Approximate values from a learned model for materials that may not exist (not first-principles results)

compound	symmetry	method	birefringence in the long-wavelength limit
KPaP2	R-3m	ML-r2SCAN+rVV10 shifted to the HSE06 gap	0.65
Rb2TiSe3	Cmcm	ML-r2SCAN+rVV10 shifted to the HSE06 gap	0.43
VInCuO4	R-3m	ML-r2SCAN+U shifted to the HSE06 gap	0.199
LaTi2Al2GaHgO11	P21/c	ML-r2SCAN shifted to the HSE06 gap	0.067